Surrogate-model predictions

ML-estimated r²SCAN+rVV10 gives Pm-3m NdCd(110) on R-3c LaCuO3(01-12) a work of separation of 5.43 J/m².

ML-estimated r²SCAN+rVV10 predicts that AlTi4N3 (0001) [P63/mmc] on LaNi2 (110) [Fd-3m] has a work of separation of 3.85 J/m².

ML-estimated r²SCAN+rVV10 predicts that niobium (110) [Im-3m] on bismuth ferrite (11-20) [R3c] (remark: this method failed a lab check: work of separation) has a work of separation of 3.9 J/m².

ML-estimated r²SCAN+rVV10 gives iridium (111) [Fm-3m] on Ta3B2 (111) [P4/mbm] a work of separation of 5.54 J/m².

ML-estimated r²SCAN+rVV10 predicts that vanadium diboride (10-11) [P6/mmm] on Ti2GaC (0001) [P63/mmc] has a work of separation of 4.72 J/m².

ML-estimated r²SCAN+rVV10 predicts that P4/mmm BaNb4O6(001) on Fm-3m LiCl(100) (remark: this method failed a lab check: work of separation) has a work of separation of 0.62 J/m².

ML-estimated r²SCAN+rVV10 predicts that Pm-3m Ni3Si(100) on R-3c Al2O3(0001) (remark: this method failed a lab check: work of separation) has a work of separation of 1.78 J/m².

ML-estimated r²SCAN+rVV10 predicts that titanium monoboride (001) [Pnma] on AgIn5Se8 (001) [P-42m] (remark: this method failed a lab check: work of separation) has a work of separation of 2.54 J/m².

ML-estimated r²SCAN+rVV10 predicts that potassium hexachloropalladate(IV) (110) [Fm-3m] on silver indium oxide (01-12) [R-3m] has a work of separation of 0.45 J/m².

ML-estimated r²SCAN+rVV10 predicts that aluminum (001) on β-silicon nitride-structured silicon nitride (10−10) (remark: this method failed its lab check) has a work of separation of 2.36 J/m².

ML-estimated r²SCAN+rVV10 gives zirconium disilicide (010) [Cmcm] on FeAl3Si2 (001) [Pbcn] a work of separation of 3.04 J/m².

ML-estimated r²SCAN+rVV10 gives YRh2 (100) [Fd-3m] on tungsten disilicide (001) [I4/mmm] a work of separation of 4.08 J/m².

ML-estimated r²SCAN+rVV10 gives IrGe (001) [Pnma] on platinum silicide (011) [Pnma] a work of separation of 3.43 J/m².

ML-estimated r²SCAN+rVV10 predicts that actinium dihydride (111) [Fm-3m] on TiIr3 (111) [Pm-3m] has a work of separation of 2.85 J/m².

ML-estimated r²SCAN+rVV10 predicts that BaCu2S2 (101) [Pnma] on MgAl2Se4 (0001) [R-3m] has a work of separation of 0.25 J/m².

ML-estimated r²SCAN+rVV10 predicts that tantalum dioxide (100) [P42/mnm] on Ba3SnO (111) [Pm-3m] has a work of separation of 1.32 J/m².